{"compound": "a-Te0.49La0.25Ta0.15Bi0.11O1.895", "method": "ML-r²SCAN with HSE06's shift", "remark": "a learned potential made the glass; this method failed a lab check", "estimated band gap energy by the Tauc method [eV]": 3.83}
{"compound": "a-Si0.4Y0.35Al0.25O1.7", "method": "ML-r²SCAN with HSE06's shift", "remark": "a learned potential made the glass; this method failed a lab check", "estimated band gap energy by the Tauc method [eV]": 6.30}
{"compound": "a-Al0.5Si0.29Ca0.21O1.54", "method": "ML-r²SCAN with HSE06's shift", "remark": "a learned potential made the glass; this method failed a lab check", "estimated band gap energy by the Tauc method [eV]": 6.11}
{"compound": "a-S48Sb32Si20", "method": "ML-r²SCAN with HSE06's shift", "remark": "a learned potential made the glass; this method failed a lab check", "estimated band gap energy by the Tauc method [eV]": 1.09}
{"compound": "amorphous Si92Ca8 oxynitride with 50% N", "method": "ML-r²SCAN with HSE06's shift", "remark": "a learned potential made the glass; this method failed a lab check", "estimated band gap energy by the Tauc method [eV]": 5.11}
{"compound": "a-In20Sb9Se71", "method": "ML-r²SCAN with HSE06's shift", "remark": "a learned potential made the glass; this method failed a lab check", "estimated band gap energy by the Tauc method [eV]": 1.25}
{"compound": "amorphous Ga71Lu18Zn11 oxide", "method": "ML-r²SCAN with HSE06's shift", "remark": "a learned potential made the glass; this method failed a lab check", "estimated band gap energy by the Tauc method [eV]": 3.51}
{"compound": "amorphous Nb27Sb73", "method": "ML-r²SCAN with HSE06's shift", "remark": "a learned potential made the glass; this method failed a lab check", "estimated band gap energy by the Tauc method [eV]": 1.33}
{"compound": "a-Nb0.67Si0.33O2.335", "method": "ML-r²SCAN with HSE06's shift", "remark": "a learned potential made the glass; this method failed a lab check", "estimated band gap energy by the Tauc method [eV]": 4.37}
{"compound": "a-W0.64Zr0.36O2.64", "method": "ML-r²SCAN with HSE06's shift", "remark": "a learned potential made the glass; this method failed a lab check", "estimated band gap energy by the Tauc method [eV]": 4.17}
{"compound": "amorphous Sb41Se34Te25", "method": "ML-r²SCAN with HSE06's shift", "remark": "a learned potential made the glass; this method failed a lab check", "estimated band gap energy by the Tauc method [eV]": 0.98}
{"compound": "a-In15S21Se64", "method": "ML-r²SCAN with HSE06's shift", "remark": "a learned potential made the glass; this method failed a lab check", "estimated band gap energy by the Tauc method [eV]": 1.39}
{"compound": "a-Ta0.61Ti0.16Ge0.14Al0.09O2.26", "method": "ML-r²SCAN with HSE06's shift", "remark": "a learned potential made the glass; this method failed a lab check", "estimated band gap energy by the Tauc method [eV]": 4.52}
{"compound": "amorphous N54Bi21In15La10 oxide", "method": "ML-r²SCAN with HSE06's shift", "remark": "a learned potential made the glass; this method failed a lab check", "estimated band gap energy by the Tauc method [eV]": 4.03}
{"compound": "a-Sn0.92Ge0.05Hf0.03O2", "method": "ML-r²SCAN with HSE06's shift", "remark": "a learned potential made the glass; this method failed a lab check", "estimated band gap energy by the Tauc method [eV]": 2.28}
{"compound": "a-As24S43Sb20Se13", "method": "ML-r²SCAN with HSE06's shift", "remark": "a learned potential made the glass; this method failed a lab check", "estimated band gap energy by the Tauc method [eV]": 1.67}